Estimated by a model fitted to DFT

An In_Hf substitution paired with Mo on the Hf site in monoclinic HfO2 (space group P21/c) was studied in estimated HSE06, where its binding energy (positive if they attract) (between neutral defects) equals 2.98 eV.

A single Bi atom replacing C as a nearest neighbour of a single O atom replacing C in diamond was studied in surrogate HSE06, where its energy gain upon Bi_C(+1) + O_C(0) → Bi_C–O_C(+1) equals 4.03 eV.

A nearest-neighbor pair of a nickel interstitial and antimony replacing a silicon atom in 4H-SiC was studied in estimated HSE06, where its binding energy for all-neutral constituents equals 0.82 eV.

La substituting for Hf next to a F_i interstitial in HfZrO4 (space group Pc) (an ordered alloy) was studied in surrogate HSE06, where its binding energy for E_F pinned at mid-gap equals 0.45 eV.

Zn at a site normally held by Al adjacent to a single Co interstitial in sapphire (Al2O3) was studied in ML-estimated HSE06, where its binding energy at E_F = mid-gap equals 0.72 eV.

Within estimated HSE06, a complex of nitrogen replacing an oxygen atom and a niobium atom occupying a silicon site in α-quartz SiO2 (space group P3221) is found to have a binding energy with pair and constituents neutral of 3.11 eV.

Within surrogate HSE06, a complex of Al replacing an In atom and a Mo atom occupying an In site in bixbyite In2O3 (space group Ia-3) is found to have an energy released by the reaction Al_In(0) + Mo_In(+2) → Al_In–Mo_In(+2) of 0.13 eV.

Within estimated HSE06, P substituting for O beside an Al_Ge substitution in alpha-quartz GeO2 (space group P3121) is found to have a pair binding energy for a Fermi level at mid-gap of 1.09 eV.

Within estimated HSE06, the nearest-neighbour configuration of one P atom in place of a host B atom and the Na_B substitutional defect in c-BN is found to have a complex binding energy, Na_B(0) + P_B(+2) → Na_B–P_B(+2) of 0.87 eV.

Sn on Zn's site next to Te on O's site in wurtzite ZnO (space group P63mc) was studied in estimated HSE06, where its complex binding energy for total charge +1 equals 0.02 eV.

Within ML-estimated HSE06, Sb on Zn's site next to Y on Zn's site in zinc-blende ZnSe is found to have a binding energy in the neutral charge state of 0.87 eV.

Within surrogate HSE06, interstitial Cu in the first coordination shell of Ge occupying one Ga site in β-Ga2O3 is found to have a binding energy for E_F pinned at mid-gap of -0.31 eV.

The Zr_In-H_i complex in zinc-blende InP was studied in ML-estimated HSE06, where its binding energy (positive if they attract) (Fermi level at mid-gap) equals -0.23 eV.

A Be_Al substitution next to a Li interstitial in wurtzite AlN was studied in surrogate HSE06, where its binding energy (Fermi level at the valence band's top) equals 0.47 eV.

Within ML-HSE06, Cu at an interstitial site next to the Ti_Mg substitutional defect in rock-salt MgO is found to have a complex binding energy for total charge +4 of -1.46 eV.

The 1NN complex of Ga occupying one Si site with the C interstitial in β-Si3N4 was studied in surrogate HSE06, where its energy gain upon Ga_Si(-1) + C_i(+1) → Ga_Si–C_i(0) equals 0.91 eV.

Hf at a site normally held by Ga adjacent to a vacant Ga site in hexagonal GaN was studied in surrogate HSE06, where its pair binding energy at total charge +1 equals 0.41 eV.

A nearest-neighbor pair of F replacing an As atom and a Ca_B substitution in zinc-blende BAs was studied in ML-estimated HSE06, where its binding energy (positive if they attract) (Fermi level at the valence band's top) equals 2.5 eV.

Within ML-predicted HSE06, Ta replacing a La atom paired with an Y atom occupying a La site in hexagonal La2O3 (space group P-3m1) is found to have a binding energy for Ta_La(0) + Y_La(0) → Ta_La–Y_La(0) of 0.17 eV.

The first-neighbour pair formed by a single Nb atom replacing Al and the Ga_Al substitutional defect in cubic AlAs was studied in ML-predicted HSE06, where its complex binding energy with E_F at the valence band's top equals 0.02 eV.

Within surrogate HSE06, the Se_O-Cu_i complex in wurtzite BeO is found to have an association energy for Se_O(+1) + Cu_i(+2) → Se_O–Cu_i(+3) of -0.65 eV.

Within estimated HSE06, the 1NN complex of Ti occupying one Mo site with In at a site normally held by Mo in 2H-MoS2 (space group P63/mmc) is found to have a defect-pair binding energy for In_Mo(-1) + Ti_Mo(0) → In_Mo–Ti_Mo(-1) of 0.13 eV.

A Sn atom occupying a W site beside a Na_W substitution in 2H-WSe2 was studied in ML-HSE06, where its energy lowering upon pairing, Na_W(+1) + Sn_W(0) → Na_W–Sn_W(+1) equals 0.87 eV.

A nearest-neighbor pair of an extra, interstitial Cl atom and Si substituting for Sn in rutile SnO2 (space group P42/mnm) was studied in ML-estimated HSE06, where its binding energy (positive if they attract) (Fermi level at the conduction band's bottom) equals 0.78 eV.